Surrogate-model predictions

LaAlO3 (R-3c), migration of the tin interstitial, rhombohedral, +4 charge state by ML-predicted r2SCAN => migration barrier 2.3 eV
Sc2O3 (Ia-3), migration of the zirconium interstitial, bixbyite, +4 charge state by ML-r2SCAN => migration barrier 2.37 eV
BeO (P63mc), migration of the Se_O–Vac_O pair, wurtzite, neutral by ML-estimated r2SCAN => migration barrier 5.06 eV
Al2O3 (C2/m), migration of the tungsten interstitial, θ-phase, +6 charge state by surrogate r2SCAN => migration barrier 2.76 eV
Ga2O3 (C2/m), migration of the palladium interstitial, β-phase, +2 charge state by ML-predicted r2SCAN => migration barrier 0.86 eV
ZnO, migration of the cobalt interstitial, neutral by ML-r2SCAN => migration barrier 0.48 eV
HfSiO4 (I41/amd), migration of the nitrogen interstitial, zircon-type, +1 charge state by ML-predicted r2SCAN => migration barrier 1.96 eV
TiC (Fm-3m), migration of the Au_C–Vac_C pair, rock-salt by ML-predicted r2SCAN => migration barrier 4.59 eV
GaP (F-43m), Ru migration by the interstitial mechanism, zinc-blende, charge 0 by surrogate r2SCAN => migration barrier 0.93 eV
HfO2 (P21/c), migration of the ruthenium interstitial, monoclinic, +1 charge state by ML-predicted r2SCAN => migration barrier 3.16 eV
WS2 (P63/mmc), I migration by the interstitial mechanism, bulk 2H, charge +1 by ML-HSE06 => migration barrier 0.92 eV
LiTaO3 (R3c), migration of the Si_O–Vac_O pair, rhombohedral, +2 charge state by ML-r2SCAN => migration barrier 2.45 eV
CdTe, migration of the fluorine interstitial, -1 charge state by estimated HSE06 => migration barrier 0.94 eV
Si (Fd-3m), Sn migration by the vacancy mechanism, diamond-cubic, on Si's site, paired with a vacancy of Si, charge +1 by ML-HSE06 => migration barrier 1.94 eV
Y3Al5O12 (Ia-3d), migration of the zirconium interstitial, garnet, +2 charge state by ML-estimated r2SCAN => migration barrier 1.33 eV
GaSb, migration of the Ag_Ga–Vac_Ga pair, -2 charge state by surrogate r2SCAN => migration barrier 1.6 eV